Estimated by a model fitted to DFT

film of cubic Ir2P(110) on cubic YNi2(110) by ML-r2SCAN+rVV10 => work of separation per unit area 4.3 J/m^2
film of TaN(10-10) (P-62m) on cubic Ir2P(110) by ML-r2SCAN+rVV10 => work of separation per unit area 4.1 J/m^2
film of tetragonal Ba2Nb5O9(001) on hexagonal Re(0001) by ML-r2SCAN+rVV10 => work of separation per unit area 2 J/m^2
film of cubic Pb(111) on rhombohedral Sb(0001) by ML-r2SCAN+rVV10 => work of separation per unit area 0.5 J/m^2
film of tetragonal Mn2Au(001) on cubic PbTe(100) by ML-r2SCAN+rVV10 (remark: this method failed a lab check: work of separation) => work of separation per unit area 1.7 J/m^2
R-3m PdCoO2(0001) on C2/m CuAl(10-1) by ML-r2SCAN+rVV10 => work of separation per unit area 4.9 J/m^2
film of cubic K2SnCl6(110) on cubic HoN(100) by ML-r2SCAN+rVV10 => work of separation per unit area 0.4 J/m^2
film of cubic ScPd3(111) on hexagonal C(0001) by ML-r2SCAN+rVV10 => work of separation per unit area 0.7 J/m^2
P63/mmc Nb2GaC(0001) on P42/mnm TiO2(101) by ML-r2SCAN+rVV10 (remark: this method failed a lab check: work of separation) => work of separation per unit area 3.2 J/m^2
film of cubic CoSi(110) on cubic Cr(100) by ML-r2SCAN+rVV10 => work of separation per unit area 3.7 J/m^2
La(111) on AlF3(11−20) (rhombohedral trifluoride structure) by ML-r2SCAN+rVV10 (remark: this method failed a lab check: a work of adhesion's change between two substrates) => interface separation energy 0.8 J/m^2
Pt3Sn(111)/Ta-terminated Ta2AlC(0001) interface by ML-r2SCAN+rVV10 (remark: this method has passed no lab check, and failed one on pairs that react) => interface separation energy 4.8 J/m^2
film of cubic ZrC(100) on hexagonal ZrTe(10-10) by ML-r2SCAN+rVV10 => work of separation per unit area 0.6 J/m^2
film of cubic HfMo2(111) on orthorhombic In4Te3(010) by ML-r2SCAN+rVV10 (remark: this method failed a lab check: work of separation) => work of separation per unit area 2.2 J/m^2
film of tetragonal MnGa(001) on orthorhombic Sr2Ge(001) by ML-r2SCAN+rVV10 (remark: this method failed a lab check: work of separation) => work of separation per unit area 1.7 J/m^2
film of cubic Ta(110) on orthorhombic Cr3C2(001) by ML-r2SCAN+rVV10 => work of separation per unit area 5.8 J/m^2